- melt-quenched amorphous AlZrBaSiOx (Al:Zr:Ba:Si = 59:16:13:12): ML-r2SCAN+rVV10 (remark: a learned potential made the glass) formation energy -3.29 eV/atom